These calculated values have been blurred a little, so none is exact.

Checked the approximate DFT-r2SCAN 3D migration barrier for interstitial Sb diffusion in CdTe (q=+3) and got 0.56 eV.
Going by approximate DFT-HSE06, the (0/−) CTL above the VBM for the Li–Li complex (Li_Zn–Li_Zn) in OZn should be 0.1 eV.
For the energy at the top of the highest solute-atom jump for Fe migration by the vacancy mechanism in AlN (P63mc, wurtzite, on Al's site, paired with a vacancy of Al, charge -3, unpaired electrons: 5), the approximate DFT-r2SCAN value is about 1.71 eV.
Evaluating the 3D migration barrier for interstitial Al diffusion in O2Ti (I4_1/amd, No. 141, anatase, q=+3) with approximate DFT-r2SCAN gives about 1.0 eV.
Density functional theory with approximate DFT-r2SCAN puts the intergranular segregation free energy for Zr solute in Rh at 550 K at about -0.6 eV.
When a vacancy of W next to interstitial H in 2H-WSe2 (P63/mmc) is treated with approximate DFT-HSE06, the binding energy of the complex for Fermi energy at the conduction band edge (isolated defects minus complex) is about 2.00 eV.
Next is Mn3Ir deposited on a-HfO2 (remark: a learned potential made the glass), where approximate DFT-r2SCAN puts the work of separation W_sep without relaxation at 2.7 J m-2.
For a system consisting of Ca solute in Cu at 550 K, the approximate DFT-r2SCAN intergranular segregation free energy is about -1.68 eV.
Approximate DFT-r2SCAN | the Si–vacancy complex (Si_Sc–V_Sc) in cubic O3Sc2 (Ia-3, No. 206) | binding energy of the complex for Si_Sc (q = +1) + V_Sc (q = -3) → (Si_Sc-V_Sc) (q = -2) (isolated defects minus complex) | about 1.20 eV
The approximate r2SCAN+rVV10 with HSE06 band edges result for the hole barrier height of a tetragonal TaRu(101) contact on cubic PbTe(100) (remark: this method failed a lab check: a barrier's change between two metals on one substrate) is 0.3 eV.
Approximate dielectric-dependent hybrid+SOC | SrSnO3/BaHf0.75Sn0.25O3 on SrSnO3(001) (remark: this method failed a lab check: barrier for electrons) | conduction-band offset (BaHf0.75Sn0.25O3 minus SrSnO3) | about 2.4 eV
The approximate DFT-HSE06 functional places the migration energy (Em) parallel to [0 0 1] for interstitial Pd diffusion in N2OSi2 (Cmc2_1, No. 36, orthorhombic, q=0) at 0.58 eV.
The binding energy of the complex for C_O (q = -2) + F_i (q = -1) → (C_O-F_i) (q = -3) (isolated defects minus complex) obtained with approximate PBE0 for C on O's site next to interstitial F in monoclinic ZrO2 (P21/c) (remark: C_O–F_i can rearrange into a lower defect; F_i can rearrange into a lower defect) is -0.16 eV.
For B for Si in plane 3 (site 4, with 4 Si as neighbours) at a contact of amorphous Ti0.50Si0.50 on Si, sample 14, approximate r2SCAN (VASP, unrelaxed, k points: 2) gives the impurity segregation energy from the bulk as -0.6 eV.
At the approximate r2SCAN (VASP, relaxed, k points: 4) level, the impurity segregation energy from the bulk for a substitutional indium dopant at the a-Ti0.50(Si,Ge)0.50-on-Si0.5Ge0.5 contact (wide sample 1, atomic layer 3, Si site 1, neighbouring atoms: 2 Ge and 2 Si) is about 0.15 eV.
